Surrogate-model predictions for known or invented materials (not calculations).

Calculations on a-Si0.67Al0.28Sr0.05O1.81 with an ML model of a learned potential yield a density of 2.43 g/cm³.

With ML-r²SCAN, we obtain for Ba2(SO4)2·H2O in P21 a shear modulus of 19.7 GPa.

Calculations on 1L-MoTe2 supported on tantalum carbide (100) with ML-r2SCAN+rVV10 yield a unrelaxed work of separation of 0.81 J/m².

With ML-r2SCAN with HSE06 band edges, we obtain for interstitial O in Nb2Al3As2Rh3O19 in P2/m (remark: further charges may be stable) a transition level above valence band (+1/0) of 0.79 eV.

With ML-r2SCAN+rVV10, we obtain for triclinic C28H22Br4O4 in P-1 a hole mass of 6.5 m_e.

Calculations on a Zr-for-O substitution in monoclinic AgTeO3 in P21/m with an ML model of the study of a defect (r2SCAN, against HSE06's band edges) (remark: further charges may be stable) yield a defect's formation energy in mid-gap, under the growth that favours it of 6.45 eV.

With ML-r2SCAN+rVV10, we obtain for a neutral vacant Hg site in triclinic Hg2Se5 in P1 (Hg-rich) a formation energy of 1.11 eV.

With ML-r²SCAN, we obtain for non-crystalline SiO2-In2O3 (molar ratio 94.7:5.3) (remark: a learned potential made the glass) a static dielectric constant of 4.53.

With ML-r2SCAN+rVV10, we obtain for a-Al0.62Ca0.24P0.09Hf0.05O1.49 (remark: a learned potential made the glass) a density of 3.33 g/cm³.

With ML-r2SCAN+rVV10, we obtain for orthorhombic LaGaGeS4 in Pbcm a hole mass of 0.99 m_e.

Calculations on orthorhombic Sn7IrO16 in Cmmm with ML-r2SCAN+U yield a shear modulus of 97 GPa.

Calculations on monoclinic Zr3Sn2S8 in C2/m with ML-HSE yield a predicted band gap of 1.13 eV.

Calculations on Pd and Pt on each other's sites in YPdPtGa in F-43m (charge: 0) with ML-r²SCAN yield an energy to exchange two nearby atoms of 0.01 eV.

Calculations on the amorphous alumina/crystalline NbScLa2 interface, with 7 O/nm² at the interface with ML-r²SCAN (remark: a learned potential made the glass; this method failed a lab check) yield an effective work function of 3.04 eV.

Calculations on the β-Ga1.25Sc0.75O3/β-AlGaO3 heterojunction, pseudomorphic on β-Al0.5In0.25Ga1.25O3(010) with an ML model of a dielectric-dependent hybrid + SOC (remark: this method failed a lab check) yield an electron barrier from the first layer into the second of 0.29 eV.

With ML-r2SCAN+rVV10, we obtain for a-B0.41Si0.38Pb0.21O1.59 (remark: a learned potential made the glass) a Young's modulus of 39.3 GPa.

Calculations on trigonal Fe4Ru2Co3 in P31m with ML-r²SCAN yield a plasma frequency of 4.31 eV.

With ML-r2SCAN+rVV10, we obtain for the tetragonal BiAl3As4 (102) surface in I-42m an ionization potential of 5.24 eV.

With ML-r²SCAN, we obtain for monoclinic Pt3ScSi5 in C2/c a bulk modulus of 166 GPa.

With ML-r²SCAN, we obtain for the (20-1) surface of Zr2Fe2Si2C in C2/m a surface energy of 2.23 J/m2.

With ML-r²SCAN, we obtain for monoclinic WO(P2O7) in P2/m (remark: without LO-TO splitting) a highest zone-center phonon of 1343 cm-1.

With ML-r²SCAN, we obtain for the orthorhombic Zr9Ta4Al18Ge2Pd3 (021) surface in Cmcm a work function of 4.17 eV.

Calculations on InSb/GaAs0.25Sb0.75 on In0.375Ga0.625As(001) with ML-HSE06 + SOC (remark: this method failed a lab check) yield an electron barrier from the first layer into the second of 0.37 eV.

With ML-HSE, we obtain for triclinic C12H10O16Tb2 in P-1 (remark: 4f levels left out) a predicted band gap of 4.62 eV.